Within ML-r2SCAN meta-GGA, the (100) surface of YAu2GaAl in P4/nmm is found to have a surface energy per unit area of 1.25 J/m2.
Within ML-HSE06 hybrid DFT, the (010) face of triclinic O₃SiSr in P-1 (from the bulk band edges) is found to have an ionization potential (IP) of 6.44 eV.
Within ML-r2SCAN meta-GGA, the Co₂Si/SiGe(110) contact is found to have an interfacial energy per unit area (γ_int) of 1.07 J/m2.
ScZr2Rh3 in P4/mmm was studied in ML-r2SCAN meta-GGA, where its bulk modulus K equals 159 GPa.
Within ML-r2SCAN meta-GGA, CsTiTa2S6 in P63/mcm is found to have a resistivity ρ at 300 K of 109 μΩ·cm.
Within ML-r2SCAN+rVV10 with HSE06 band edges, a CrB(010) contact to RbLaS₂(10-14) (remark: this method failed a lab check) is found to have an electron Schottky barrier of 0.74 eV.
NiSnOS in P-1 was studied in ML-r2SCAN+U, where its shear modulus G equals 23.7 GPa.
Within ML-r2SCAN with HSE06 band edges, Sr vacancy in Sr2SiGeN4 in P21/m (remark: further charges may be stable) is found to have a trap level Et − Ev (0/+1) of 0.24 eV.
Within ML-r2SCAN+rVV10, a-Ba₉As (remark: a learned potential made the glass) is found to have a Young's modulus of 16.7 GPa.
Within ML-r2SCAN+rVV10, Co(0001) bonded to SiO₂(001) (α-cristobalite structure) (remark: this method failed a lab check) is found to have a reversible work per unit area to separate the interface into two free surfaces of 2.04 J/m2.
The (001) surface of AgLi2PSe4 in I-42m (from the bulk band edges) was studied in ML-r2SCAN meta-GGA, where its ionization potential (IP) equals 5.72 eV.
Within ML-HSE06+SOC, the AlAsSb (Sb fraction 0.5625)–In₀.₁₈₇₅Al₀.₃₁₂₅Ga₀.₅As₀.₈₁₂₅P₀.₁₈₇₅ heterointerface on AlP₀.₃₁₂₅Sb₀.₆₈₇₅(001) (remark: this method failed a lab check) is found to have a valence-band offset (AlAs₀.₄₃₇₅Sb₀.₅₆₂₅ minus In₀.₁₈₇₅Al₀.₃₁₂₅Ga₀.₅As₀.₈₁₂₅P₀.₁₈₇₅) of 0.03 eV.
Within ML-r2SCAN meta-GGA, triclinic Ba₇F₄₈Ru₈Zn in P1 is found to have a bulk modulus K of 36.7 GPa.
monoclinic AsF₆Rb₃ in P2₁/c was studied in ML-r2SCAN meta-GGA, where its electron effective mass m* equals 3.0 m0.
Within ML-r2SCAN meta-GGA, tetragonal La₂MgSi₂ in P4/mbm is found to have a predicted energy gap of 0.00 eV.
Within ML-r2SCAN meta-GGA, TiPd/a-Al₂O₃ (remark: a learned potential made the glass) is found to have a work of separation W_sep without relaxation of 2.42 J/m2.
monoclinic Ag₂Al₂Cr₂MgO₁₁ in P2₁/c was studied in ML-r2SCAN meta-GGA, where its electron effective mass m* equals 9.8 m0.
Within ML-r2SCAN meta-GGA, rhombohedral Rh₁₇Y₂ in R-3m is found to have a plasma energy ħω_p of 4.00 eV.
a Co₂Si(100) contact to SnSe(010) [Cmcm] was studied in ML-r2SCAN+rVV10 with HSE06 band edges (remark: this method failed a lab check), where its electron Schottky barrier equals 0.01 eV.
Within ML-r2SCAN+rVV10 with HSE06 band edges, the KNdTe₂(10-11)/hexagonal CdSe(10-10) heterointerface, coincidence cell 2 (remark: 4f levels left out) is found to have a valence-band offset (KNdTe₂ minus CdSe) of 0.58 eV.
PbZrO3 in I4/mcm was studied in ML-r2SCAN meta-GGA, where its ε_inf equals 6.05.
a Zr(10-10) contact to PbZrO₃(011) was studied in ML-r2SCAN+rVV10 with HSE06 band edges (remark: this method failed a lab check), where its electron Schottky barrier equals 0.68 eV.
Within ML-r2SCAN+rVV10 with HSE06 band edges, a Rh(111) contact to YPO₄(110) (remark: this method failed a lab check) is found to have an electron Schottky barrier of 3.58 eV.
melt-quenched amorphous Se-Te-As-Sb (18 at.% Te, 13 at.% As and 12 at.% Sb, balance Se) was studied in ML-r2SCAN+D3 (remark: a learned potential made the glass), where its formation energy equals -0.01 eV per atom.
Within ML-r2SCAN+U, triclinic CdO₄Sc₂ in P-1 is found to have an ε_inf of 4.26.
monoclinic ordered YAlTe₀.₂₅Se₁.₇₅ in C2/m was studied in ML-HSE06 hybrid DFT, where its predicted energy gap equals 0.24 eV.
melt-quenched amorphous hafnium tellurium scandium oxide (Te/(Hf+Te+Sc) = 0.38, Sc/(Hf+Te+Sc) = 0.07) was studied in ML-r2SCAN+rVV10 (remark: a learned potential made the glass), where its formation energy equals -2.71 eV per atom.
Within an ML model of the study of adsorption in HSE06+D4 (starting from r2SCAN's structures), the (113) surface of CaYTa8C3N7 in P2/m is found to have an O* adsorption energy ΔE_ads (hybrid DFT, HSE06+D4) of -1.28 eV.
Ca at the N position in trigonal C₁₄H₁₃N₃OS in P31m (at the allowed chemical potentials that minimize its formation energy) was studied in ML-r2SCAN with HSE06 band edges (remark: further charges may be stable), where its formation energy with the Fermi level at midgap equals 4.05 eV.
Within ML-r2SCAN with HSE06's shift, melt-quenched amorphous AlBON (28.1 at.% Al, 18 at.% B, 23.7 at.% O and 30.2 at.% N) (remark: a learned potential made the glass; this method failed a lab check) is found to have a predicted optical gap E_opt from Tauc extrapolation of 4.69 eV.
The (110) face of chalcopyrite GeN₂Zn was studied in ML-r2SCAN+rVV10, where its ionization potential (IP) equals 6.08 eV.
the a-Al₀.₆Si₀.₄P₁.₁₃/GaN interface was studied in ML-r2SCAN with hybrid band edges (remark: a learned potential made the glass; this method failed a lab check), where its electron tunneling barrier equals 1.12 eV.